Surrogate-model predictions for materials that may not exist (not simulated directly).

We ran ML-r2SCAN+U on cubic KRbHfV$_{3}$InO$_{12}$ in P2$_{1}$3, No. 198 and found that its estimated band-gap energy is 3.81 eV.